Values estimated by a neural network for known or invented materials:

[ML-DFT-r2SCAN] hexagonal Ga2 In1 Pt1 Zr4 (P-6m2): resistivity–mean free path product along the best axis = 15.3 ×10⁻¹⁶ Ω m²
[ML-DFT-r2SCAN] orthorhombic As1 Ru5 Sc6 (Immm): resistivity–mean free path product along the best axis = 12.2 ×10⁻¹⁶ Ω m²
[ML-DFT-r2SCAN] GaSn3Ge (C2/m): resistivity–mean free path product along the best axis = 35.9 ×10⁻¹⁶ Ω m²
[ML-r2SCAN+rVV10] monoclinic Bi2 Ca15 Sb4 (C2/c): resistivity–mean free path product along the best axis = 73 ×10⁻¹⁶ Ω m²
[ML-DFT-r2SCAN] monoclinic Al3 Cu3 In2 La19 Ru6 (Pm): resistivity–mean free path product along the best axis = 33.6 ×10⁻¹⁶ Ω m²
[ML-DFT-r2SCAN] monoclinic Pd9 V2 Zn1 (C2): resistivity–mean free path product along the best axis = 15.2 ×10⁻¹⁶ Ω m²
[ML-r2SCAN+rVV10] monoclinic Bi4 In7 Se7 Te3 (P2_1/c): resistivity–mean free path product along the best axis = 43.5 ×10⁻¹⁶ Ω m²
[ML-DFT-r2SCAN] hexagonal C3 Sn1 Zr4 (P6_3/mmc): resistivity–mean free path product along the best axis = 18.1 ×10⁻¹⁶ Ω m²
[ML-DFT-r2SCAN] tetragonal Ag2 Zr3 (I4/mmm): resistivity–mean free path product along the best axis = 12.5 ×10⁻¹⁶ Ω m²
[ML-DFT-r2SCAN] Sc6PtC4 (Cmcm): resistivity–mean free path product along the best axis = 19.9 ×10⁻¹⁶ Ω m²
[ML-DFT-r2SCAN] tetragonal Co6 Ta1 Zr2 (I4mm): resistivity–mean free path product along the best axis = 19.2 ×10⁻¹⁶ Ω m²
[ML-r2SCAN+rVV10] rhombohedral Co2 Sc8 Te4 Y7 (R3m): resistivity–mean free path product along the best axis = 33.1 ×10⁻¹⁶ Ω m²
[ML-DFT-r2SCAN] tetragonal Au4 La3 Sr1 (P4/mmm): resistivity–mean free path product along the best axis = 12.2 ×10⁻¹⁶ Ω m²
[ML-DFT-r2SCAN] tetragonal Bi3 Ga1 Hf5 P4 Sc1 (P4/m): resistivity–mean free path product along the best axis = 19.5 ×10⁻¹⁶ Ω m²
[ML-r2SCAN+rVV10] monoclinic Pd1 S4 Se2 V2 (C2/m): resistivity–mean free path product along the best axis = 23.3 ×10⁻¹⁶ Ω m²
[ML-DFT-r2SCAN] orthorhombic Al1 Dy2 Sn3 Yb2 (Pmm2): resistivity–mean free path product along the best axis = 19.8 ×10⁻¹⁶ Ω m²